Surrogate-model predictions

According to ML-predicted r2SCAN+rVV10, a film of ε-ZnO$_2$H$_2$(001) on cubic Cu$_3$NbS$_4$(100) has an ideal work of separation (W$_{sep}$) of 0.63 J/m². According to ML-predicted r2SCAN+rVV10, a film of face-centered cubic Au(100) on orthorhombic SrCaSi(001) (remark: this method failed a lab check: work of separation) has an ideal work of separation (W$_{sep}$) of 2.3 J/m². At the ML-predicted r2SCAN+rVV10 level, Pnma IrSi(101) on P6222 TaGe2(0001) shows an ideal work of separation (W$_{sep}$) of 2.96 J/m². At the ML-predicted r2SCAN+rVV10 level, CuPd(110) on RhSi(110) (FeSi structure) (remark: this method has passed no lab check, and failed one on pairs that react) shows a separation work of 3.38 J/m². At the ML-predicted r2SCAN+rVV10 level, AgMg(110) in contact with WO$_3$(001) (monoclinic tungsten trioxide type) (remark: this method failed a lab check: a work of adhesion's change between two substrates) shows a separation work of 1.43 J/m². According to ML-predicted r2SCAN+rVV10, a film of L12 ThRh$_3$(111) on α-Ti$_2$Se(010) has an ideal work of separation (W$_{sep}$) of 3.42 J/m². At the ML-predicted r2SCAN+rVV10 level, P213 PtAl(111) on R-3m Ba2NF(01-12) (remark: this method failed a lab check: work of separation) shows an ideal work of separation (W$_{sep}$) of 1.53 J/m². According to ML-predicted r2SCAN+rVV10, a film of cubic Laves phase YRh$_2$(111) on α-Ti$_3$SiC$_2$(0001) has an ideal work of separation (W$_{sep}$) of 4.57 J/m².